Crystal  Method  Remark  Work of separation [J/m²]
La2O2Se(01-11)/SnF4(001) junction  ML-r2SCAN+rVV10  this method failed a lab check  0.5